Surrogate-model predictions

## bixbyite In2O3 [Ia-3], interstitial Cu next to interstitial Na
ML-estimated HSE06 results
pairing energy for neutral defects (positive if bound): -0.12 eV